Estimated by a model fitted to DFT

1. α-Al2O3, nearest-neighbor pair of an extra, interstitial Cl atom and Ga substituting for O: surrogate HSE06 (remark: shallow levels aren't counted) +2/+1 ionization level above the VBM 3.25 eV